Machine-learning estimates, not calculations

{"compound": "Be(0001) on a hexagonal C(0001) substrate", "method": "ML-predicted r2SCAN+rVV10", "work of separation [J/m²]": 0.43}
{"compound": "InGaSb2(100) [zincblende (110)] on a SiC(110) (F-43m) substrate", "method": "ML-predicted r2SCAN+rVV10", "work of separation [J/m²]": 1.75}
{"compound": "P63/mcm Hf5Si3(10-10) on F-43m YPtSb(110)", "method": "ML-predicted r2SCAN+rVV10", "remark": "this method failed a lab check: work of separation", "work of separation [J/m²]": 2.88}
{"compound": "Au(111) on a Ta2N(0001) substrate", "method": "ML-predicted r2SCAN+rVV10", "work of separation [J/m²]": 4.35}
{"compound": "P-6m2 WC(10-10) on P-3m1 AgScSe2(10-10)", "method": "ML-predicted r2SCAN+rVV10", "remark": "this method failed a lab check: work of separation", "work of separation [J/m²]": 1.36}
{"compound": "Nb2B3(010) on a GaO2H(100) substrate", "method": "ML-predicted r2SCAN+rVV10", "remark": "this method failed a lab check: work of separation", "work of separation [J/m²]": 1.76}
{"compound": "Fd-3m HfMo2(110) on Ia-3 Lu2O3(110)", "method": "ML-predicted r2SCAN+rVV10", "remark": "this method failed a lab check: work of separation", "work of separation [J/m²]": 2.3}
{"compound": "Pd13Te3(111) on a Mg3Sb2(0001) substrate", "method": "ML-predicted r2SCAN+rVV10", "remark": "this method failed a lab check: work of separation", "work of separation [J/m²]": 2.62}
{"compound": "Mo3Ga(110) on an AlAsO4(10-12) substrate", "method": "ML-predicted r2SCAN+rVV10", "remark": "this method failed a lab check: work of separation", "work of separation [J/m²]": 3.41}
{"compound": "TbHg(100) on a rhombohedral GeTe(11-20) substrate", "method": "ML-predicted r2SCAN+rVV10", "remark": "this method failed a lab check: work of separation", "work of separation [J/m²]": 2.42}
{"compound": "In(101) on a FeNi(001) substrate", "method": "ML-predicted r2SCAN+rVV10", "work of separation [J/m²]": 2.37}
{"compound": "Bi(01-12) on a ZrN(100) substrate", "method": "ML-predicted r2SCAN+rVV10", "work of separation [J/m²]": 1.37}
{"compound": "Ru2Si(001) on a NdZn(100) substrate", "method": "ML-predicted r2SCAN+rVV10", "work of separation [J/m²]": 3.65}
{"compound": "Cmcm NbB(111) on Fm-3m VN(100)", "method": "ML-predicted r2SCAN+rVV10", "work of separation [J/m²]": 3.24}
{"compound": "NaI(100) on a GaSb(100) substrate", "method": "ML-predicted r2SCAN+rVV10", "work of separation [J/m²]": 0.37}
{"compound": "Fm-3m Ac(110) on F-43m InP(110)", "method": "ML-predicted r2SCAN+rVV10", "remark": "this method failed a lab check: work of separation", "work of separation [J/m²]": 2.17}
{"compound": "Rh(001) on Ga2O3(010) (β-gallia structure)", "method": "ML-predicted r2SCAN+rVV10", "remark": "this method failed a lab check: a work of adhesion's change between two substrates", "work of separation [J/m²]": 2.23}
{"compound": "P4/nmm Ta2Se(001) on Pm-3m TmIn3(111)", "method": "ML-predicted r2SCAN+rVV10", "work of separation [J/m²]": 0.72}
{"compound": "Pt3Sn(111) on Ta2O5(110) (B-type pentoxide structure)", "method": "ML-predicted r2SCAN+rVV10", "remark": "this method failed a lab check: a work of adhesion's change between two substrates", "work of separation [J/m²]": 1.05}
{"compound": "Sr2TiO4(001) (K2NiF4 type)/CuAu(101) interface", "method": "ML-predicted r2SCAN+rVV10", "remark": "this method failed a lab check: a work of adhesion's change between two substrates", "work of separation [J/m²]": 0.89}
{"compound": "Ti5Te4(100) on a Zr3O(10-11) substrate", "method": "ML-predicted r2SCAN+rVV10", "work of separation [J/m²]": 1.39}
{"compound": "P-3m1 Co2AlSi2(01-11) on Pnma La2TiO5(001)", "method": "ML-predicted r2SCAN+rVV10", "remark": "this method failed a lab check: work of separation", "work of separation [J/m²]": 1.78}
{"compound": "LaPd3(100) on a CuGaTe2(110) substrate", "method": "ML-predicted r2SCAN+rVV10", "remark": "this method failed a lab check: work of separation", "work of separation [J/m²]": 1.85}
{"compound": "LaScO3(010) (orthorhombic perovskite type)/Mg(0001) interface", "method": "ML-predicted r2SCAN+rVV10", "remark": "this method failed a lab check: a work of adhesion's change between two substrates", "work of separation [J/m²]": 1.45}